Machine-learning estimates, not calculations

Compound & Theory & Work of separation [J/m²] \\
\hline
indium nitride (10-10) on an iron diarsenide (001) substrate & ML-estimated r²SCAN+rVV10 & 1.86 \\
Pnma SrCaGe(001) on R3m KNO3(11-20) & ML-estimated r²SCAN+rVV10 & 1.04 \\